{"formula": "Cs4Y3NpS8", "sg": "R-3m, rhombohedral", "xc": "ML-r2SCAN+rVV10", "electron effective mass [m_e]": 0.48}
{"formula": "amorphous Si92Zr5La3 oxide", "xc": "ML-r2SCAN+rVV10", "remark": "a learned potential made the glass", "ρ [g/cm3]": 2.46}
{"formula": "Ba2Ca2Hf2MgHgS10", "sg": "P1, triclinic", "xc": "ML-DFT (r2SCAN)", "predicted bandgap energy [eV]": 1.58}
{"formula": "amorphous Al–Si–B–O–N (15.5 at.% Al, 12.8 at.% Si, 11.6 at.% B, 48.1 at.% O and 12 at.% N)", "xc": "ML-r2SCAN with HSE06's shift", "remark": "a learned potential made the glass; this method failed a lab check", "predicted Tauc gap [eV]": 5.73}
{"formula": "ordered MgSe0.2S0.8", "sg": "Cmmm, orthorhombic", "xc": "ML-DFT (r2SCAN)", "ε_elec from r2SCAN": 5.05}
{"formula": "Fe3ZnN", "sg": "Pm-3m", "case": "Fe and Zn on each other's sites, charge: 0", "xc": "ML-DFT (r2SCAN)", "energy required to interchange two atoms on nearby lattice sites [eV]": 1.39}
{"formula": "Hf3SiAl", "sg": "Cmcm, orthorhombic", "xc": "an ML model of the bands' velocities (r2SCAN, with PBEsol's spin-orbit correction)", "ħω_p (r²SCAN) [eV]": 3.48}
{"formula": "La3AsSe6", "sg": "P21/m", "case": "Se vacancy, in the growth that favours it most", "xc": "ML-r2SCAN+rVV10 with HSE06 band edges", "remark": "further charges may be stable", "defect formation energy with EF halfway between the VBM and CBM [eV]": 1.31}